Estimates, from a fitted model

# ML-estimated lattice constant a [Å]
Fd-3m Na2MnSn3S8, 10.79
P6_3/mmc K3HoGe2O7, 7.24
Fm-3m Ni2Mn0.4Al0.6Ga, 6.128
I4/mmm AgO2, 4.233
half-Heusler PrBiPd, 6.76
P-62m CeFeGa, 6.186
R-3 Sr7SnB6O18, 11.59
F-43m Ga4MgH, 7.04
Pm-3m Pt0.0081Pd0.7999Ir0.484In0.708, 4.320
Pm-3m MnCu, 3.048
I-43d MgPr2S4, 9.68
I4/mcm Ta4.45Nb0.55Si3, 7.10
P-62c CHO3Sr, 7.16
P42/mnm Cs2CuBr4(H2O)2, 7.94
P-42_1m La2Be2SiO7, 7.84
Pm-3m YbGaPd3, 4.363
P-6m2 NbPbSe2, 3.553
F-43m HgTe0.4S0.6, 6.34
P6_3/m Sm5Ir3O13, 9.59
Im-3m Mg2F5, 6.018
F-43m DyCCu4, 5.819
I4/mmm LaPd1.01Cu0.75As2, 4.274
R-3 CoPdF6, 4.936
P-3m1 Rb2PtSi2, 7.25